{"formula": "cubic LaSe (100)/cubic ScF3 (100), coincidence cell 3", "xc": "ML-r²SCAN+rVV10 with HSE06 band edges", "remark": "this method failed a lab check", "electron injection barrier [eV]": 0.76}
{"formula": "hexagonal Zn (0001)/rhombohedral LaAlO3 (11-20)", "xc": "ML-r²SCAN+rVV10 with HSE06 band edges", "remark": "this method failed a lab check", "electron injection barrier [eV]": 1.16}
{"formula": "B2 HoMg (111)/cubic ScF3 (110)", "xc": "ML-r²SCAN+rVV10 with HSE06 band edges", "remark": "this method failed a lab check; 4f levels left out", "electron injection barrier [eV]": 1.21}
{"formula": "tetragonal Ir3Si (001)/trirutile MgSb2O6 (101)", "xc": "ML-r²SCAN+rVV10 with HSE06 band edges", "remark": "this method failed a lab check", "electron injection barrier [eV]": 0.24}
{"formula": "marcasite-type CuSe2 (010)/cubic RbCl (100)", "xc": "ML-r²SCAN+rVV10 with HSE06 band edges", "remark": "this method failed a lab check", "electron injection barrier [eV]": 4.25}
{"formula": "tetragonal Pt3Ge (101)/hexagonal CdO (0001)A", "xc": "ML-r²SCAN+rVV10 with HSE06 band edges", "remark": "this method failed a lab check", "electron injection barrier [eV]": -0.49}
{"formula": "D022 NbGa3 (101)/tetragonal CsAgO (110), coincidence cell 2", "xc": "ML-r²SCAN+rVV10 with HSE06 band edges", "remark": "this method failed a lab check", "electron injection barrier [eV]": 0.38}
{"formula": "cubic TiN (100)/CsCl-type TlCl (100)", "xc": "ML-r²SCAN+rVV10 with HSE06 band edges", "remark": "this method failed a lab check", "electron injection barrier [eV]": -0.24}
{"formula": "P63/mmc MnAs(10-10) on P-4m2 AlInP2(100) [zincblende (110)]", "xc": "ML-r²SCAN+rVV10 with HSE06 band edges", "remark": "this method failed a lab check", "electron injection barrier [eV]": 0.99}
{"formula": "fcc Au (110)/cubic NaCl (100)", "xc": "ML-r²SCAN+rVV10 with HSE06 band edges", "remark": "this method failed a lab check", "electron injection barrier [eV]": 3.10}
{"formula": "Fm-3m TaN(100) on I4/m Ba2CaWO6(110)", "xc": "ML-r²SCAN+rVV10 with HSE06 band edges", "remark": "this method failed a lab check", "electron injection barrier [eV]": 0.36}
{"formula": "rhombohedral PtTe (0001)/tetragonal SnF4 (001)", "xc": "ML-r²SCAN+rVV10 with HSE06 band edges", "remark": "this method failed a lab check", "electron injection barrier [eV]": -0.01}
{"formula": "tetragonal CoPt (001)/orthorhombic Sb2S3 (100)", "xc": "ML-r²SCAN+rVV10 with HSE06 band edges", "remark": "this method failed a lab check", "electron injection barrier [eV]": 0.89}
{"formula": "CsCl-type TbZn (111)/trigonal CaMg2As2 (0001)", "xc": "ML-r²SCAN+rVV10 with HSE06 band edges", "remark": "this method failed a lab check; 4f levels left out", "electron injection barrier [eV]": 0.61}
{"formula": "rock-salt InTe (111)/monoclinic ZrSe3 (001)", "xc": "ML-r²SCAN+rVV10 with HSE06 band edges", "remark": "this method failed a lab check", "electron injection barrier [eV]": 0.24}
{"formula": "P63/mmc Ti2AlN(0001) on F-43m BAs(110)", "xc": "ML-r²SCAN+rVV10 with HSE06 band edges", "remark": "this method failed a lab check", "electron injection barrier [eV]": 1.12}
{"formula": "body-centered tetragonal In (101)/tetragonal Ba4As2O (001)", "xc": "ML-r²SCAN+rVV10 with HSE06 band edges", "remark": "this method failed a lab check", "electron injection barrier [eV]": 0.25}
{"formula": "orthorhombic YSi (010)/orthorhombic AlInN2 (100) [wurtzite (11-20)], coincidence cell 2", "xc": "ML-r²SCAN+rVV10 with HSE06 band edges", "remark": "this method failed a lab check", "electron injection barrier [eV]": 0.57}
{"formula": "delafossite PtCoO2 (0001)/cubic BAs (100)", "xc": "ML-r²SCAN+rVV10 with HSE06 band edges", "remark": "this method failed a lab check", "electron injection barrier [eV]": 1.40}
{"formula": "P42/mnm CoGa3(001) on Pnma GeS(100)", "xc": "ML-r²SCAN+rVV10 with HSE06 band edges", "remark": "this method failed a lab check", "electron injection barrier [eV]": 0.84}
{"formula": "Fm-3m Al(111) on Pna21 ZnCl2(010)", "xc": "ML-r²SCAN+rVV10 with HSE06 band edges", "remark": "this method failed a lab check", "electron injection barrier [eV]": 1.85}
{"formula": "B27-TiB (001)/cubic InSb (100)", "xc": "ML-r²SCAN+rVV10 with HSE06 band edges", "remark": "this method failed a lab check", "electron injection barrier [eV]": -0.13}
{"formula": "CrB-type TaB (010)/hexagonal YCuO2 (10-10)", "xc": "ML-r²SCAN+rVV10 with HSE06 band edges", "remark": "this method failed a lab check", "electron injection barrier [eV]": 1.59}
{"formula": "cubic ScSb (100)/triclinic CaGe2O5 (100)", "xc": "ML-r²SCAN+rVV10 with HSE06 band edges", "remark": "this method failed a lab check", "electron injection barrier [eV]": 0.61}